Values estimated by a neural network for known or invented materials

Formula & Symmetry & Case & Method & Remark & Result \\
\hline
Ti5MnGa6 & No. 5 & - & ML-GGA-PBEsol & - & room-temperature resistivity 61 uOhm cm \\
Ag2MgSnTe4 & No. 82 & neutral missing Te atom, Te-rich & ML-r2SCAN+rVV10 & - & defect formation enthalpy ΔH_f 1.80 eV \\
Be7ZnGe2N8 & Pna21 & - & ML-r²SCAN & - & rigidity modulus 162 GPa \\
Pm-3m SmRh(100) on P63mc CdSe(11-20) & - & - & ML-r2SCAN+rVV10 with HSE06 band edges & this method failed a lab check; 4f levels left out & n-SBH -0.15 eV \\
NbMoRu3 & No. 63 & - & ML-r²SCAN & - & E_f -0.12 eV/atom \\
(Ga,Yb)O_x-inserted amorphous SiO2/HfO2 (inserted cations: 75% Ga, 25% Yb) & - & - & ML-r²SCAN & a learned potential made the glass; this method failed a lab check; the HfO2 is largely crystalline & threshold voltage shift ΔV_th 0.040 V \\
Im-3m Nb(110) on I4/mmm PbF4(001) & - & - & ML-r2SCAN+rVV10 with HSE06 band edges & this method failed a lab check & n-SBH -0.03 eV \\
interface of β-Al0.75Ga1.25O3 with β-Al1.5In0.5O3 on β-Ga2O3(001) & - & - & an ML model of a dielectric-dependent hybrid+SOC & this method failed a lab check & conduction-band offset (β-Al1.5In0.5O3 minus β-Al0.75Ga1.25O3) 0.18 eV \\
V4CoIr3 & I4/mmm & - & ML-r²SCAN & - & room-temperature resistivity 33.4 uOhm cm \\
ZnPO3·H2O & P21/c & - & ML-r2SCAN+rVV10 & - & m_e* 0.79 m₀ \\
MnAu2TeO6 & No. 2 & - & ML-HSE & - & estimated energy gap 1.20 eV \\
MgCa3Se4 & No. 121 & As atom occupying a Se lattice site, in the growth that favours it most & ML-r2SCAN with HSE06 band edges & further charges may be stable & defect formation energy with E_F halfway between the VBM and CBM 1.37 eV \\
Ta2La2C3 & C2/m & La and Ta on each other's sites, charge: 0 & ML-r²SCAN & - & E_f (close antisite pair) 3.73 eV \\
Bi2Te3 monolayer supported on Ir(111) & - & - & ML-r2SCAN+rVV10 with HSE06 band edges & this method failed a lab check & n-SBH -0.59 eV \\
Nb21S8 & No. 87 & - & ML-r²SCAN & - & rigidity modulus 80 GPa \\
YRuPd2Al4 & R-3m & - & ML-r²SCAN & - & unscreened plasma frequency 4.19 eV \\
Y4SbTe3(1 1 0) surface & No. 221 & - & an ML model of the study of adsorption in HSE06 (starting from r2SCAN+rVV10's structures) & - & CO adsorption energy (HSE06) -0.96 eV \\
Hf4MgZn3Sb8(0 0 1) surface & No. 59 & - & ML-r²SCAN & - & surface energy per unit area 0.48 J/m2 \\
IrSi contact on Ga2AsSb(001) & - & - & ML-r²SCAN & - & specific interfacial energy 1.15 J/m2 \\
amorphous Ta39Ti23N22Zr16 oxide & - & - & ML-r2SCAN+rVV10 & a learned potential made the glass & density 5.86 g/cm3 \\
Y2Ti3O9 & No. 2 & - & ML-r²SCAN & - & bulk modulus K 158 GPa \\
RhPdZnCu & F-43m & (110) surface & an ML model of the study of adsorption in HSE06 (starting from r2SCAN's structures) & - & OH adsorption energy (HSE06) 0.25 eV \\
NaBiAl2Se4 & No. 82 & - & ML-r2SCAN+rVV10 & - & E_f -0.86 eV/atom \\
Sr2Pt2Y3Sn & No. 44 & - & ML-r²SCAN & - & unscreened plasma frequency 2.25 eV \\
glassy aluminum lanthanum oxynitride (La/(Al+La) = 0.42, N/(N+O) = 0.32) & - & - & ML-r2SCAN with HSE06's shift & a learned potential made the glass; this method failed a lab check & estimated Tauc optical gap 3.87 eV \\
Bi3LiO5(0 0 1) surface & No. 11 & - & ML-r2SCAN+U+rVV10 & - & surface energy per unit area 0.34 J/m2 \\
Hf3Pt2Cu3 & No. 189 & - & ML-r²SCAN & - & E_f -0.59 eV/atom \\
interface of Ba0.5Sr0.5Zr0.75Ti0.25O3 with AgNbO3 on KTaO3(001) & - & - & an ML model of a dielectric-dependent hybrid+SOC & this method failed a lab check & valence-band offset (Ba0.5Sr0.5Zr0.75Ti0.25O3 minus AgNbO3) -1.02 eV \\
C13H13BrO4S & No. 2 & - & ML-r²SCAN & - & bulk modulus K 10.8 GPa \\
RaVO3(10-14) surface & No. 194 & - & ML-r²SCAN & - & surface energy per unit area 0.79 J/m2 \\
titanium & No. 194 & V as a dilute alloying solute & ML-r²SCAN & - & solution energy referenced to the solute's elemental chemical potential 0.46 eV \\
amorphous SiO2/HfO2 with an oxide layer of 75% Zr and 25% Li & - & - & ML-r²SCAN & a learned potential made the glass; this method failed a lab check; the HfO2 is largely crystalline & threshold voltage shift ΔV_th -0.362 V \\